| compound | functional | remark | electron barrier from the first layer into the second [eV] |
|---|---|---|---|
| In0.75Al0.25As/In0.625Al0.375As on InAs(001) | ML-HSE06 + SOC | this method failed a lab check | 0.2 |